Properties predicted by machine learning for known or invented materials:

formula & functional & remark & total dielectric constant (electronic + ionic) \\
\hline
Si0.77Al0.23O0.68N0.8 glass & ML-DFT (r2SCAN) & a learned potential made the glass & 7.34 \\
amorphous B70Sr30 oxide & ML-DFT (r2SCAN) & a learned potential made the glass & 7.30 \\
Ta2O5/SiO2-doped HfO2 glass (9.9 mol% Ta2O5 and 8.8 mol% SiO2) & ML-DFT (r2SCAN) & a learned potential made the glass & 17.4 \\
amorphous Ti77Si13Hf10 oxide & ML-DFT (r2SCAN) & a learned potential made the glass & 22.8 \\
SrO-doped ZrO2 glass (9 mol% SrO) & ML-DFT (r2SCAN) & a learned potential made the glass & 22.7 \\
La2O3-HfO2-PbO-TeO2 glass (38.9 mol% La2O3, 6.9 mol% PbO and 6.9 mol% TeO2, balance HfO2) & ML-DFT (r2SCAN) & a learned potential made the glass & 22.9 \\
As39Se32Ge29 glass & ML-DFT (r2SCAN) & a learned potential made the glass & 14.9 \\
amorphous Al71Hf29 oxynitride with 42% N & ML-DFT (r2SCAN) & a learned potential made the glass & 13.3 \\
Al2O3-TiO2-In2O3 glass (41.9 mol% Al2O3 and 5.1 mol% In2O3, balance TiO2) & ML-DFT (r2SCAN) & a learned potential made the glass & 15.0 \\
B2O3/Al2O3-doped SiO2 glass (14.1 mol% B2O3 and 3.5 mol% Al2O3) & ML-DFT (r2SCAN) & a learned potential made the glass & 3.78 \\
amorphous Ta50As47Zn3 oxide & ML-DFT (r2SCAN) & a learned potential made the glass & 13.8 \\
As54Se46 glass & ML-DFT (r2SCAN) & a learned potential made the glass & 11.8 \\
amorphous W52Ta48 oxide & ML-DFT (r2SCAN) & a learned potential made the glass & 14.8 \\
In0.48Zn0.33Sn0.19O1.43 glass & ML-DFT (r2SCAN) & a learned potential made the glass & 15.3 \\
P2O5-doped SrO glass (7.5 mol% P2O5) & ML-DFT (r2SCAN) & a learned potential made the glass & 12.9 \\
SiO2-Al2O3-ZrO2-SrO glass (21.2 mol% ZrO2, 18.8 mol% SrO and 17.6 mol% Al2O3, balance SiO2) & ML-DFT (r2SCAN) & a learned potential made the glass & 9.0 \\
amorphous Nb41Al29Ta15In15 oxide & ML-DFT (r2SCAN) & a learned potential made the glass & 16.0 \\
amorphous Al46La29Y15Hf10 oxide & ML-DFT (r2SCAN) & a learned potential made the glass & 16.1 \\
Te50Ge38As12 glass & ML-DFT (r2SCAN) & a learned potential made the glass & 26.0 \\
Na2O-HfO2-Ga2O3 glass (40 mol% HfO2 and 4.8 mol% Ga2O3, balance Na2O) & ML-DFT (r2SCAN) & a learned potential made the glass & 10.9 \\
amorphous Si40Al34Ge20Y6 oxide & ML-DFT (r2SCAN) & a learned potential made the glass & 6.26 \\
amorphous Hf68Ge17Ti8Al7 oxide & ML-DFT (r2SCAN) & a learned potential made the glass & 16.6 \\
SiO2-Al2O3-ZrO2 glass (21.2 mol% Al2O3 and 10.9 mol% ZrO2, balance SiO2) & ML-DFT (r2SCAN) & a learned potential made the glass & 5.89 \\
amorphous Al64K36 oxide & ML-DFT (r2SCAN) & a learned potential made the glass & 7.47 \\